Predictions of a model fitted to DFT for real and hypothetical materials.

According to ML-r2SCAN+U, Hg2MnO4 (I4/mmm, No. 139) (remark: without LO-TO splitting) has a top optical phonon of 622 cm-1.